Q: What does ML-r²SCAN+rVV10 give for Ga4GeAs2Se (space group #2) (at a temperature of 300 K)?
A: The κL (isotopically pure) is 13.1 W/m-K.

Task: estimate the ML-r²SCAN+U result for MgHPO3·H2O (space group #40).
Answer: shear modulus G 21.9 GPa